Estimates for ideal, clean interfaces

the MoO2(100) [P42/mnm]/Pd3B(110) [Pnma] interface was studied in surrogate r2SCAN+rVV10, where its work of separation per unit area equals 1.58 J/m2.
Within surrogate r2SCAN+rVV10, R-3m Sr2NI(0001) on Cmcm La3TaO7(110) is found to have a work of separation per unit area of 0.55 J/m2.
the LaRh(111) [Cmcm]/PtCoO2(0001) [R-3m] interface was studied in surrogate r2SCAN+rVV10, where its work of separation per unit area equals 4.7 J/m2.
Within surrogate r2SCAN+rVV10, P6/mmm TaB2(10-11) on Pm-3m LaPb3(110) is found to have a work of separation per unit area of 1.7 J/m2.
Within surrogate r2SCAN+rVV10, P63/mmc Co(0001) on F-43m GaSb(110) (remark: this method failed a lab check: work of separation) is found to have a work of separation per unit area of 2.07 J/m2.
the NiGe(001) [Pnma]/CaBr2(010) [Pnnm] interface was studied in surrogate r2SCAN+rVV10 (remark: this method failed a lab check: work of separation), where its work of separation per unit area equals 0.33 J/m2.
Within surrogate r2SCAN+rVV10, the HfTe2(0001) [P-3m1]/SiC(111)A [F-43m] interface (remark: this method failed a lab check: work of separation) is found to have a work of separation per unit area of 0.69 J/m2.
Within surrogate r2SCAN+rVV10, the K2S(110) [Fm-3m]/PbS(110) [Fm-3m] interface is found to have a work of separation per unit area of 0.57 J/m2.
the Bi3Se4(0001) [R-3m]/PdCu3(111) [Pm-3m] interface was studied in surrogate r2SCAN+rVV10, where its work of separation per unit area equals 1.63 J/m2.
the PtTe(0001) [R-3m]/PrH2(111) [Fm-3m] interface was studied in surrogate r2SCAN+rVV10, where its work of separation per unit area equals 1.51 J/m2.
Within surrogate r2SCAN+rVV10, Fd-3m Si(111) on I4/mmm Ca4P2O(001) is found to have a work of separation per unit area of 1.36 J/m2.
Within surrogate r2SCAN+rVV10, Cmcm ZrGe2(010) on Cmce CoGe2(201) is found to have a work of separation per unit area of 2.78 J/m2.
the YbPd(110) [Pm-3m]/TiGe2(010) [Fddd] interface was studied in surrogate r2SCAN+rVV10, where its work of separation per unit area equals 2.11 J/m2.
the Ta(110) [Im-3m]/InSb(111)B [F-43m] interface was studied in surrogate r2SCAN+rVV10 (remark: this method failed a lab check: work of separation), where its work of separation per unit area equals 2.72 J/m2.
Within surrogate r2SCAN+rVV10, the RbF(100) [Fm-3m]/Zn2SnO4(001) [Imma] [spinel (100)] interface is found to have a work of separation per unit area of 0.74 J/m2.
the Cu3TaS4(110) [P-43m]/La2Si2O7(011) [P21/c] interface was studied in surrogate r2SCAN+rVV10, where its work of separation per unit area equals 1.02 J/m2.
Within surrogate r2SCAN+rVV10, the CoPt(101) [P4/mmm]/Hf5Ge3(0001) [P63/mcm] interface is found to have a work of separation per unit area of 3.57 J/m2.
the Bi2Te3(0001) [R-3m]/Na2O(111) [Fm-3m] interface was studied in surrogate r2SCAN+rVV10, where its work of separation per unit area equals 0.33 J/m2.
Within surrogate r2SCAN+rVV10, the SrPd2(110) [Fd-3m]/TiTc(110) [Pm-3m] interface is found to have a work of separation per unit area of 3.15 J/m2.
Pnma Cr3C2(001) on P6/mmm MgB2(10-11) was studied in surrogate r2SCAN+rVV10, where its work of separation per unit area equals 3.77 J/m2.
Within surrogate r2SCAN+rVV10, La(001) bonded to Y-terminated YB2(11−21) (remark: this method has passed no lab check, and failed one on pairs that react) is found to have an interface separation energy of 1.72 J/m2.
Within surrogate r2SCAN+rVV10, the Ag3Sn(100) [Pmmn]/PtS2(0001) [P-3m1] interface (remark: this method failed a lab check: work of separation) is found to have a work of separation per unit area of 0.77 J/m2.
Fm-3m CdF2(110) on Fdd2 Au2O3(010) was studied in surrogate r2SCAN+rVV10, where its work of separation per unit area equals 1.68 J/m2.
Within surrogate r2SCAN+rVV10, the Ba2PbO4(001) [I4/mmm]/Cu2CdSnTe4(101) [I-42m] interface is found to have a work of separation per unit area of 0.73 J/m2.
Within surrogate r2SCAN+rVV10, the Cu2ZnGeTe4(001) [I-4]/LaOCl(001) [P4/nmm] interface is found to have a work of separation per unit area of 0.38 J/m2.
the NiAl(111) [Pm-3m]/CaO(100) [Fm-3m] interface was studied in surrogate r2SCAN+rVV10 (remark: this method failed a lab check: work of separation), where its work of separation per unit area equals 1.42 J/m2.
the ZrB2(10-11) [P6/mmm]/WP2(010) [Cmc21] interface was studied in surrogate r2SCAN+rVV10, where its work of separation per unit area equals 2.11 J/m2.
Within surrogate r2SCAN+rVV10, Fm-3m Th(111) on P63/mcm Ti5Si3(10-10) is found to have a work of separation per unit area of 2.93 J/m2.
P63/mmc Ti(0001) on Fm-3m Cs2ZrCl6(100) was studied in surrogate r2SCAN+rVV10 (remark: this method failed a lab check: work of separation), where its work of separation per unit area equals 0.35 J/m2.
the Cu(110) [Fm-3m]/TmIn3(110) [Pm-3m] interface was studied in surrogate r2SCAN+rVV10, where its work of separation per unit area equals 2.55 J/m2.
Within surrogate r2SCAN+rVV10, the Tl(10-11) [P63/mmc]/Nb2GaC(0001) [P63/mmc] interface is found to have a work of separation per unit area of 2.33 J/m2.
Within surrogate r2SCAN+rVV10, the ZnGa2O4(100) [Fd-3m]/C(100) [Fd-3m] interface is found to have a work of separation per unit area of 3.8 J/m2.